# Learned estimates of DFT results for materials that may not exist

| crystal | method | remark | Schottky barrier height for electrons [eV] |
|---|---|---|---|
| Ir(111) on Si-ended La2SiO5(010) (X1 oxyorthosilicate structure) | ML-r2SCAN+rVV10 with HSE06 band edges | - | 2.89 |
| cubic ZnS(100) with a cubic ZrRh₃(110) overlayer | ML-r2SCAN+rVV10 with HSE06 band edges | this method failed a lab check | 1.74 |